CaHf2CuP4 [Cmcm, #63] by ML-r2SCAN meta-GGA → daylight transmission at 10 nm thickness 31.4 %